A fitted model's guesses for materials that may not exist (not simulated directly)

compound	functional	remark	result
SrZrO₃/KTaO₃ interface, pseudomorphic on BaZrO₃(001)	an ML model of a dielectric-dependent hybrid + spin-orbit coupling	this method failed a lab check	valence-band offset (SrZrO₃ minus KTaO₃) -0.6 eV
β-Al₁.₂₅In₀.₅Ga₀.₂₅O₃/β-(In₀.₁₂₅Ga₀.₈₇₅)₂O₃ interface, pseudomorphic on β-Al₀.₅Ga₁.₅O₃(010)	an ML model of a dielectric-dependent hybrid + spin-orbit coupling	this method failed a lab check	valence-band offset (β-Al₁.₂₅In₀.₅Ga₀.₂₅O₃ minus β-In₀.₂₅Ga₁.₇₅O₃) -0.1 eV
Sr₀.₅Ca₀.₅TiO₃/Ba₀.₅Pb₀.₅Zr₀.₂₅Sn₀.₇₅O₃ interface, pseudomorphic on CaTiO₃(001)	an ML model of a dielectric-dependent hybrid + spin-orbit coupling	this method failed a lab check	valence-band offset (Sr₀.₅Ca₀.₅TiO₃ minus Ba₀.₅Pb₀.₅Zr₀.₂₅Sn₀.₇₅O₃) -0.3 eV
YAl₀.₂₅Lu₀.₇₅O₃/LaSc₀.₂₅In₀.₇₅O₃ interface, pseudomorphic on PrScO₃(001)	an ML model of a dielectric-dependent hybrid + spin-orbit coupling	this method failed a lab check	valence-band offset (YAl₀.₂₅Lu₀.₇₅O₃ minus LaSc₀.₂₅In₀.₇₅O₃) 0.2 eV